Output of a DFT surrogate for real and hypothetical materials (not simulated directly).

Calculations on the (110) surface of Mg24Ni7EuO32 [Pm-3m] with ML-r2SCAN+U yield a surface energy of 1.59 J/m².
With ML-DFT (PBEsol), we obtain for the (101) surface of Zr3Si [Pnma] a surface energy of 1.95 J/m².
Calculations on the (10$\bar{1}$2) surface plane of Na$_2$Re$_6$HfScHo$_2$ [#156] with ML-DFT (PBEsol) yield a surface energy of 1.53 J/m².
Calculations on the (101) surface plane of RhRu$_3$Y$_2$ [#113] with ML-DFT (r2SCAN) yield a surface energy of 1.90 J/m².
Calculations on the (11$\bar{1}$) surface plane of ordered Bi$_2$S$_{2.5}$Se$_{0.5}$ [#8] with ML-r2SCAN+rVV10 yield a surface energy of 0.42 J/m².
Calculations on the (111) surface plane of Ti$_2$HfN$_2$ [#12] with ML-DFT (r2SCAN) yield a surface energy of 1.91 J/m².
With ML-DFT (r2SCAN), we obtain for the (0001) surface plane of PdP [#194] a surface energy of 0.86 J/m².
Calculations on the (101) surface of Rb3TiTl3Si2Se9 [I4/mmm] with ML-DFT (r2SCAN) yield a surface energy of 0.16 J/m².
With ML-DFT (r2SCAN), we obtain for the (100) surface plane of strontium metasilicate (SrSiO$_3$) [#15] a surface energy of 0.92 J/m².
Calculations on the (111) surface of ZnSi2O5 [Cccm] with ML-DFT (r2SCAN) yield a surface energy of 1.07 J/m².
Calculations on the (20$\bar{1}$) surface plane of SnGa$_5$Sb$_3$Te [#9] with ML-r2SCAN+rVV10 yield a surface energy of 0.69 J/m².
With ML-DFT (r2SCAN), we obtain for the (114) surface plane of Rh$_5$In$_2$Fe$_{13}$ [#139] a surface energy of 2.03 J/m².
Calculations on the (01$\bar{1}$) surface plane of Lu$_{16}$Ir$_{15}$O$_{48}$As [#2] with ML-r2SCAN+U yield a surface energy of 1.54 J/m².
Calculations on the (011) surface of NiMn2S4 [Imma] with ML-r2SCAN+rVV10 yield a surface energy of 0.80 J/m².
Calculations on the (001) surface plane of AlYCaGeP$_4$ [#4] with ML-DFT (r2SCAN) yield a surface energy of 0.71 J/m².
Calculations on the (121) surface plane of Mn$_6$Li$_5$O$_{12}$ [#1] with ML-DFT (r2SCAN) yield a surface energy of 0.86 J/m².
With ML-DFT (r2SCAN), we obtain for the (01$\bar{1}$8) surface plane of CaScAuU$_3$O$_3$Bi [#146] a surface energy of 0.91 J/m².
Calculations on the (0001) surface of V2Os3Al [P-3m1] with ML-DFT (r2SCAN) yield a surface energy of 3.12 J/m².
With ML-DFT (PBEsol), we obtain for the (170) surface of CaGe3 [Cmcm] a surface energy of 0.67 J/m².
With ML-DFT (r2SCAN), we obtain for the (10$\bar{1}$0) surface plane of AlY$_3$ [#194] a surface energy of 1.05 J/m².
Calculations on the (10-10) surface of NaTa3N4 [P63/mmc] with ML-DFT (r2SCAN) yield a surface energy of 1.86 J/m².
With ML-r2SCAN+rVV10, we obtain for the (02$\bar{2}$1) surface plane of Y$_3$Ca$_5$S$_8$ [#166] a surface energy of 0.86 J/m².
With ML-DFT (r2SCAN), we obtain for the (10$\bar{1}$) surface plane of Na$_3$BV$_2$O$_8$ [#15] a surface energy of 0.45 J/m².
With ML-r2SCAN+rVV10, we obtain for the (111) surface plane of Th$_2$LaSb$_3$Se [#9] a surface energy of 1.06 J/m².